- trigonal CaNi₅Si₃Ta [P3]: ML-DFT (r2SCAN) interband ε2 (1.5 eV) 23.8
- TaNbCu2Ni2 [Amm2]: ML-DFT (r2SCAN) interband ε2 (1.5 eV) 29.8
- hexagonal CPTa₂ [P6₃/mmc]: ML-DFT (r2SCAN) interband ε2 (1.5 eV) 27.0
- monoclinic Ge₄Hf₆Mo₇V₂ [C2/m]: ML-DFT (r2SCAN) interband ε2 (1.5 eV) 32.5
- monoclinic Ag₃Mg₂S₆Sn [C2/m]: ML-DFT (r2SCAN) interband ε2 (1.5 eV) 2.24
- orthorhombic BCuMgPd [Cmme]: ML-DFT (r2SCAN) interband ε2 (1.5 eV) 21.3
- tetragonal Mo₂ScV₄ [I4/mmm]: ML-DFT (r2SCAN) interband ε2 (1.5 eV) 34.3
- tetragonal AsBi₄La₅ [I4/mmm]: ML-r²SCAN+rVV10 interband ε2 (1.5 eV) 10.9
- tetragonal Cu₂Zn₅Zr₃ [P4/mbm]: ML-DFT (r2SCAN) interband ε2 (1.5 eV) 27.8
- tetragonal Pd₃Ti₅ [I4/mcm]: ML-DFT (r2SCAN) interband ε2 (1.5 eV) 29.2
- cubic AgAuBeSn [F-43m]: ML-DFT (r2SCAN) interband ε2 (1.5 eV) 34.6
- tetragonal TaZn₈ [I4/m]: ML-DFT (r2SCAN) interband ε2 (1.5 eV) 32.9
- monoclinic Au₄Be₃Co₃Hf₆Pt [Cm]: ML-DFT (r2SCAN) interband ε2 (1.5 eV) 25.0
- triclinic Al₂LaRh₃ [P-1]: ML-DFT (r2SCAN) interband ε2 (1.5 eV) 25.2
- La2MnAl12ZnAu [P21/m]: ML-DFT (r2SCAN) interband ε2 (1.5 eV) 37.0
- orthorhombic Ca₂Pd₂Se [Immm]: ML-DFT (r2SCAN) interband ε2 (1.5 eV) 10.2
- orthorhombic BMg₂Ni₂Pt₃ [Pmc2₁]: ML-DFT (r2SCAN) interband ε2 (1.5 eV) 29.4
- hexagonal Ge₂SiTi₃Zr₃ [P-62m]: ML-DFT (r2SCAN) interband ε2 (1.5 eV) 32.8
- Ba6In2Pt [Fm-3m]: ML-DFT (r2SCAN) interband ε2 (1.5 eV) 16.5
- hexagonal Au₃RhZr₂ [P6₃/mmc]: ML-DFT (r2SCAN) interband ε2 (1.5 eV) 26.6
- Ni2Te2As2Pt [I4mm]: ML-DFT (r2SCAN) interband ε2 (1.5 eV) 28.0
- tetragonal Al₂₁Ca₆Ga₇La₂Zn₄ [P4mm]: ML-DFT (r2SCAN) interband ε2 (1.5 eV) 33.2
- Sc5NiPt4 [P4/mmm]: ML-DFT (r2SCAN) interband ε2 (1.5 eV) 7.9
- triclinic Al₃₀Au₂Mg₄Pt₆Rh [P1]: ML-DFT (r2SCAN) interband ε2 (1.5 eV) 25.2
- hexagonal AlBaGe [P6₃/mmc]: ML-DFT (r2SCAN) interband ε2 (1.5 eV) 9.9
- rhombohedral Al₆Mo₇ [R-3m]: ML-DFT (r2SCAN) interband ε2 (1.5 eV) 29.9
- orthorhombic NbRhZr₂ [Amm2]: ML-DFT (r2SCAN) interband ε2 (1.5 eV) 36.6
- trigonal CNNb₂ [P-3m1]: ML-DFT (r2SCAN) interband ε2 (1.5 eV) 28.8
- MgVRuNi [F-43m]: ML-DFT (r2SCAN) interband ε2 (1.5 eV) 34.9
- tetragonal Au₄GeTa₉ [I4/mcm]: ML-DFT (r2SCAN) interband ε2 (1.5 eV) 30.9
- MgHfCoBi [F-43m]: ML-DFT (r2SCAN) interband ε2 (1.5 eV) 22.5
- orthorhombic Ge₂Rh₃Zr [Pmc2₁]: ML-DFT (r2SCAN) interband ε2 (1.5 eV) 28.6